At the ML-r²SCAN level, PbScCuS3 (space group Cmcm) shows a gap to the next-higher conduction band of 0.09 eV.
At the ML-r²SCAN level, Rb2K2SeO5 (space group #136) shows a gap to the next-higher conduction band of 0.85 eV.